Machine-learning estimates, not calculations

compound  functional  remark  result
SiTe2 (0001)/InF3 (0001) stack  ML-estimated r2SCAN+rVV10  this method failed a lab check: work of separation  work of separation (WoS) 0.11 J m⁻²
R-3m RbNdS2(10-14) on Pnma Nd2S3(101)  ML-estimated r2SCAN+rVV10  -  work of separation (WoS) 0.82 J m⁻²
Cu(001) on Si3N4(0001) (β-silicon nitride structure)  ML-estimated r2SCAN+rVV10  this method failed its lab check  interfacial cleavage energy 1.66 J m⁻²
WC (11-20)/Ho (10-10) stack  ML-estimated r2SCAN+rVV10  -  work of separation (WoS) 3.69 J m⁻²
Na3P (10-10)/SrGeTeO6 (0001) stack  ML-estimated r2SCAN+rVV10  -  work of separation (WoS) 1.3 J m⁻²
AgMg (110) on Mo-terminated Mo3Si (001)  ML-estimated r2SCAN+rVV10  this method has passed no lab check, and failed one on pairs that react  interfacial cleavage energy 2.3 J m⁻²
Al (100)/SnSe2 (0001) stack  ML-estimated r2SCAN+rVV10  this method failed a lab check: work of separation  work of separation (WoS) 1.42 J m⁻²
Au (110)/tetragonal YSi2 (101) stack  ML-estimated r2SCAN+rVV10  -  work of separation (WoS) 2.68 J m⁻²
MnIr (101)/Cu (100) stack  ML-estimated r2SCAN+rVV10  -  work of separation (WoS) 3.45 J m⁻²
NiSi (111)/Bi2Ir2O7 (110) stack  ML-estimated r2SCAN+rVV10  -  work of separation (WoS) 3.58 J m⁻²
P63/mmc K3As(0001) on P42/ncm AuBr(001)  ML-estimated r2SCAN+rVV10  -  work of separation (WoS) 0.63 J m⁻²
V6C5 (0001)/PdCoO2 (0001) stack  ML-estimated r2SCAN+rVV10  -  work of separation (WoS) 5.88 J m⁻²
Sr (111) on Sr-terminated SrZrO3 (010)  ML-estimated r2SCAN+rVV10  this method failed a lab check: a work of adhesion's change between two substrates  interfacial cleavage energy 0.68 J m⁻²
P63/mmc Pm(0001) on P63/mmc Ti2GaC(10-10)  ML-estimated r2SCAN+rVV10  -  work of separation (WoS) 2.25 J m⁻²
CoSn2 (100)/ZnCN2 (110) stack  ML-estimated r2SCAN+rVV10  this method failed a lab check: work of separation  work of separation (WoS) 0.51 J m⁻²
Ag2SO4 (111)/RbAu (110) stack  ML-estimated r2SCAN+rVV10  -  work of separation (WoS) 1.03 J m⁻²
AgI (111)B/WS2 (0001) stack  ML-estimated r2SCAN+rVV10  -  work of separation (WoS) 0.19 J m⁻²
TiRe (111)/Ni3B (010) stack  ML-estimated r2SCAN+rVV10  -  work of separation (WoS) 5.6 J m⁻²
MoSi2 (001)/Pt (100) stack  ML-estimated r2SCAN+rVV10  -  work of separation (WoS) 5.29 J m⁻²
C2/m Hf2Te(001) on Pnma YCrO3(001)  ML-estimated r2SCAN+rVV10  this method failed a lab check: work of separation  work of separation (WoS) 1.56 J m⁻²
Ti5Al2C3 (0001)/MoSi2 (101) stack  ML-estimated r2SCAN+rVV10  -  work of separation (WoS) 4.21 J m⁻²
ZrW2 (111)/PbTe (110) stack  ML-estimated r2SCAN+rVV10  this method failed a lab check: work of separation  work of separation (WoS) 2.19 J m⁻²
Fd-3m HfMo2(110) on P-62m Pt2Ge(10-10)  ML-estimated r2SCAN+rVV10  -  work of separation (WoS) 5.03 J m⁻²
ZrSi2 (001)/ε-GaSe (0001) stack  ML-estimated r2SCAN+rVV10  this method failed a lab check: work of separation  work of separation (WoS) 0.39 J m⁻²